Within ML-r2SCAN+rVV10, B16H20Br2 (space group P21/c) is found to have a mean electron effective mass of 3 electron masses.
Ca3SbP (space group P21/c) was studied in ML-r2SCAN+rVV10, where its mean electron effective mass equals 0.8 electron masses.
Within ML-r2SCAN+U, TiV(PO4)2 (space group C222) is found to have a mean electron effective mass of 10 electron masses.
La2NiSnO6 (space group P21/c) was studied in ML-r2SCAN, where its mean electron effective mass equals 2.4 electron masses.